Estimates, from a fitted model

# ML-estimated volume per atom [Å³ per atom]; ML-estimated ΔH_f [eV/atom]
UAsP is 20.0, -0.96
Sr2FeUO6 is 13.70, -3.05
Th4S3Br4 is 26.9, -2.00
USiTe is 24.3, -0.77
NiAl4U [P-62m, No. 189] is 17.12, -0.43
Cs3NpS4 is 35.1, -1.60
Th6CdSe6Hg3Cl2N6 is 21.7, -1.55
AmI3 is 38.4, -1.48
Li2Mn(UO4)2 is 12.18, -2.94
UCr4N4 is 10.39, -0.81
BaUS is 29.9, -1.40
Na5ThP3S12 is 23.8, -1.11
Mg2U3O9F16 is 15.45, -2.75
UW2PbO8 is 13.76, -2.43
Tm6UO12 is 13.73, -3.88
U4Ge6Rh5.6Pt1.4 [Im-3m] is 17.24, -0.79
U2CdS5 is 22.5, -1.55
CePo is 34.5, -1.43